Estimates, from a fitted model

For each compound: ML-estimated energy gap [eV]; ML-estimated average volume per atom [Å³/atom]; ML-estimated highest optical mode frequency [cm⁻¹]; ML-estimated bulk modulus [gigapascals]; ML-estimated static relative permittivity
CsAsS2 = 2.63 31.7 395 12.9 9.8
Zn0.61Mg0.39Ga2O4 = 4.66 10.43 731 191 9.7
NiCOF3 = 4.53 11.64 1369 32.0 4.41
Na4Fe(SiTe3)2 = 1.35 29.6 408 23.0 10.7
Cs4Si(PSe3)4 = 2.23 32.3 584 12.7 8.0
BaGeHgS4 = 3.12 26.3 429 33.8 11.8
Sr0.01Ba0.99Gd2Te4 = 1.39 35.4 161 38.6 15.8
R-3 LuBr3 = 5.24 33.0 209 16.4 6.6